Within ML-r2SCAN with hybrid band edges, amorphous Ba0.8Hf0.2O1.2 on Si3Ge (remark: a learned potential made the glass; this method failed a lab check) is found to have a conduction band offset (barrier for electrons) of 1.3 eV. a-B0.9Al0.1O1.5/Ga2AsP was studied in ML-r2SCAN with hybrid band edges (remark: a learned potential made the glass; this method failed a lab check), where its conduction band offset (barrier for electrons) equals 3.9 eV. Within ML-r2SCAN with hybrid band edges, a-ZrO1.22N0.52/MoS2 monolayer (remark: a learned potential made the glass; this method failed a lab check) is found to have a conduction band offset (barrier for electrons) of 1.5 eV. Within ML-r2SCAN with hybrid band edges, a-TaO2.14N0.24/4H-SiC (remark: a learned potential made the glass; this method failed a lab check) is found to have a conduction band offset (barrier for electrons) of 0.1 eV. a-Sn0.6Nb0.4O2.2/4H-SiC was studied in ML-r2SCAN with hybrid band edges (remark: a learned potential made the glass; this method failed a lab check), where its conduction band offset (barrier for electrons) equals -0.8 eV. a-Ti0.6Zn0.4O1.6/MoTe2 monolayer was studied in ML-r2SCAN with hybrid band edges (remark: a learned potential made the glass; this method failed a lab check), where its conduction band offset (barrier for electrons) equals 0.6 eV. a-Zr0.8Ti0.2O2/4H-SiC was studied in ML-r2SCAN with hybrid band edges (remark: a learned potential made the glass; this method failed a lab check), where its conduction band offset (barrier for electrons) equals 0.0 eV. a-Al0.6In0.4O1.29N0.14/MoS2 monolayer was studied in ML-r2SCAN with hybrid band edges (remark: a learned potential made the glass; this method failed a lab check), where its conduction band offset (barrier for electrons) equals 0.4 eV. Within ML-r2SCAN with hybrid band edges, amorphous Si0.7Y0.3O1.59N0.18 on 4H-SiC (remark: a learned potential made the glass; this method failed a lab check) is found to have a conduction band offset (barrier for electrons) of 2.0 eV. a-Ba0.8Sr0.2O1.6Sm0.4/GaN was studied in ML-r2SCAN with hybrid band edges (remark: a learned potential made the glass; this method failed a lab check; 4f levels left out), where its conduction band offset (barrier for electrons) equals 1.0 eV. a-Ta0.9Be0.1O2.35/GaN was studied in ML-r2SCAN with hybrid band edges (remark: a learned potential made the glass; this method failed a lab check), where its conduction band offset (barrier for electrons) equals 1.3 eV. Within ML-r2SCAN with hybrid band edges, a-Ti2La2O7/Ge (remark: a learned potential made the glass; this method failed a lab check) is found to have a conduction band offset (barrier for electrons) of 2.3 eV. a-Ti2Nb2O9/WSe2 monolayer was studied in ML-r2SCAN with hybrid band edges (remark: a learned potential made the glass; this method failed a lab check), where its conduction band offset (barrier for electrons) equals -0.4 eV. a-Si0.7Rh0.3O1.85/4H-SiC was studied in ML-r2SCAN with hybrid band edges (remark: a learned potential made the glass; this method failed a lab check), where its conduction band offset (barrier for electrons) equals 1.5 eV. amorphous Zr0.7Er0.3O1.13N0.48 on 4H-SiC was studied in ML-r2SCAN with hybrid band edges (remark: a learned potential made the glass; this method failed a lab check; 4f levels left out), where its conduction band offset (barrier for electrons) equals -0.3 eV. a-Ta0.8Zr0.2Se2.4/GaN was studied in ML-r2SCAN with hybrid band edges (remark: a learned potential made the glass; this method failed a lab check), where its conduction band offset (barrier for electrons) equals 0.9 eV.